A fitted model's guesses for materials that may not exist (not first-principles results)

Compound, Space group, Case, Method, Result
BaSrMgTe₃, "Pnma, #62", -, ML-DFT (r2SCAN), "average lattice thermal conductivity κ_L at 300 K without isotope scattering (Boltzmann transport equation, r2SCAN) 0.97 W/mK"
Y₈Co₅B₄Mo₃O₃₀, "P1, #1", 300 K, ML-r²SCAN+U, isotopically pure κ_ph 4.0 W/mK
ZnEr₂O₄, "Fd-3m, #227", -, ML-DFT (r2SCAN), "average lattice thermal conductivity κ_L at 300 K without isotope scattering (Boltzmann transport equation, r2SCAN) 8.7 W/mK"
Sr₂Ti₅Cr₃Sb₃O₂₂, "Pc, #7", 300 K, ML-r²SCAN+U, isotopically pure κ_ph 3.18 W/mK
ErZn₂Ga₂S₅, "P2₁, #4", -, ML-r²SCAN+rVV10, "average lattice thermal conductivity κ_L at 300 K without isotope scattering (Boltzmann transport equation, r2SCAN) 2.52 W/mK"
Sb₂As₂S₃O₃, "C2, #5", temperature: 300, ML-r²SCAN+rVV10, "average lattice thermal conductivity κ_L at 300 K without isotope scattering (Boltzmann transport equation, r2SCAN) 1.07 W/mK"
Ba₂Mn₂CoSi₄O₁₄, "C2/m, #12", 300 K, ML-r²SCAN+U, isotopically pure κ_ph 2.83 W/mK
AcPtAlO6, Pmc21, at 300 K, ML-DFT (r2SCAN), isotopically pure κ_ph 5.1 W/mK
CaSrZn₂F₈, "I-4, #82", 300 K, ML-DFT (r2SCAN), isotopically pure κ_ph 1.66 W/mK
Zr3Pd4Sb4, I-42m, at 300 K, ML-DFT (r2SCAN), isotopically pure κ_ph 8.1 W/mK
NbTeBr₂, "C2, #5", 300 K, ML-r²SCAN+rVV10, isotopically pure κ_ph 3.07 W/mK
LiZnCr₂As₄O₁₄, "R3c, #161", 300 K, ML-r²SCAN+U, isotopically pure κ_ph 2.26 W/mK